{"formula": "orthorhombic B1 Na2 O3 Rb1", "sg": "Pmmn, orthorhombic", "xc": "ML-r²SCAN with spin–orbit coupling", "conduction-band spin splitting [meV]": 0}